Surrogate-model predictions

ML-estimated r²SCAN+rVV10 run on zinc (0001)/olivine-type beryllium aluminate (101) interface (remark: this method failed a lab check: a work of adhesion's change between two substrates) finished: work of separation = 0.68 J/m^2
ML-estimated r²SCAN+rVV10 run on film of cubic cobalt disilicide (111) on monoclinic indium germanate (010) (remark: this method failed a lab check: work of separation) finished: work of separation = 1.93 J/m^2
ML-estimated r²SCAN+rVV10 run on film of antifluorite beryllium carbide (111) on hexagonal gallium nitride (10-10) finished: work of separation = 2.64 J/m^2
ML-estimated r²SCAN+rVV10 run on Ni(001) on Al2SiO5(101) (andalusite structure) (remark: this method failed a lab check: a work of adhesion's change between two substrates) finished: work of separation = 1.23 J/m^2